Approximate values: calculated results with some random noise added.

With approximate r2SCAN, the metastable (+3/+4) level relative to the valence band maximum for the N-N pair (N<sub>i</sub>–N<sub>i</sub>) in monoclinic HfO<sub>2</sub> is 1.24 eV.
Q: What is the approximate r2SCAN+rVV10 with HSE06 band edges VBO (HfS<sub>3</sub> − TeO<sub>2</sub>) for a TeO<sub>2</sub>/HfS<sub>3</sub> van der Waals heterostructure (remark: this method failed a lab check: barrier for holes)? A: -0.05 eV.
In this work, the CBO (arsenene − SnSb<sub>2</sub>Te<sub>4</sub>) for an arsenene/SnSb<sub>2</sub>Te<sub>4</sub> van der Waals heterostructure at the approximate r2SCAN+rVV10 with HSE06 band edges level is 0.86 eV.
The (+1/+2) level relative to the valence band maximum that approximate HSE06 assigns to the Sr-Ti pair (Sr<sub>Hf</sub>–Ti<sub>Hf</sub>) in HfO<sub>2</sub> (Pca2<sub>1</sub>) (remark: the host may rearrange around Sr_Hf–Ti_Hf(+2); the host may rearrange around Sr_Hf–Ti_Hf(+1)) is about 0.9 eV.
The approximate HSE06 number for the complex binding energy for Fermi energy at the conduction band edge (energy released on pairing) of the Sr-Ti pair (Sr<sub>Hf</sub>–Ti<sub>Hf</sub>) in ferroelectric orthorhombic HfO<sub>2</sub> is -1.10 eV.
